Output of a DFT surrogate for real and hypothetical materials.

With ML-RPBE, we obtain for the (100) surface of CsSb in P21/c a ΔE_CO* (RPBE) of -0.07 eV.

Calculations on the amorphous Mg2Sm2O5–ML WS2 interface with ML-r²SCAN with hybrid band edges (remark: a learned potential made the glass; this method failed a lab check; 4f levels left out) yield a conduction-edge offset (Mg2Sm2O5 relative to WS2) of 2.91 eV.

Calculations on a dilute Zn solute in bcc elemental chromium with ML-DFT (r2SCAN) yield an enthalpy of solution from the pure element of 0.48 eV.

Calculations on Sc3HfAu2 in No. 99 with ML-DFT (r2SCAN) yield a predicted band-gap energy of 0.00 eV.

With ML-DFT (r2SCAN), we obtain for a dilute Ir solute in W in Pm-3n an enthalpy of solution from the pure element of -0.27 eV.

With ML-r²SCAN with HSE06 band edges, we obtain for Cl on O's site in Mg3V2O8 in R-3m (in the growth that favours it most) (remark: further charges may be stable) a formation energy with the Fermi level at midgap of 1.34 eV.

Calculations on a-Si0.47Sr0.45Ta0.08OxNy (N/(N+O) = 0.38) with ML-DFT (r2SCAN) (remark: a learned potential made the glass) yield an energy of formation per atom of -2.39 eV per atom.

With ML-DFT (r2SCAN), we obtain for calcium metaniobate (CaNb2O6) in No. 44 a shear elastic modulus of 59 GPa.

With ML-DFT (r2SCAN), we obtain for NaCu2TaS4 in No. 111 (temperature: 300) a directionally averaged lattice thermal conductivity κ_l at 300 K for a monoisotopic composition (Peierls–Boltzmann equation, r2SCAN) of 2.32 W/mK.

Calculations on ordered Zn4.5Hg4.5Se4S4Cl2 in No. 1 with ML-r²SCAN+rVV10 yield an average electron effective mass of 0.175 m_e.

Calculations on amorphous Nb2O5/Al2O3-doped HfO2 (7.8 mol% Nb2O5 and 3.9 mol% Al2O3) with ML-r²SCAN+rVV10 (remark: a learned potential made the glass) yield a ΔE_form of -3.57 eV per atom.

With an ML model of a dielectric-dependent hybrid + SOC, we obtain for the Ba0.5Pb0.5Sn0.5Ti0.5O3/PbHfO3 heterojunction, (001) orientation, at the in-plane lattice constant of SrTiO3 (remark: this method failed a lab check) a CBM of PbHfO3 relative to Ba0.5Pb0.5Sn0.5Ti0.5O3 of -0.42 eV.